Q: What does ML-r2SCAN with HSE06's shift give for a-Ba$_{0.51}$Ti$_{0.49}$O$_{1.49}$ (remark: a learned potential made the glass; this method failed a lab check)?
A: The predicted Tauc gap energy E$_T$ is 4.78 eV.

Q: What does ML-r2SCAN with HSE06's shift give for a-Hf$_{0.52}$Pb$_{0.26}$Ti$_{0.22}$O$_{1.74}$ (remark: a learned potential made the glass; this method failed a lab check)?
A: The predicted Tauc gap energy E$_T$ is 3.78 eV.

Task: estimate the ML-r2SCAN with HSE06's shift result for amorphous B61Zr23Na16 oxide (remark: a learned potential made the glass; this method failed a lab check).
Answer: predicted Tauc gap energy E$_T$ 5.88 eV

Task: estimate the ML-r2SCAN with HSE06's shift result for a-Hf$_{0.6}$B$_{0.26}$Sc$_{0.14}$O$_x$N$_y$ (N/(N+O) = 0.5) (remark: a learned potential made the glass; this method failed a lab check).
Answer: predicted Tauc gap energy E$_T$ 3.47 eV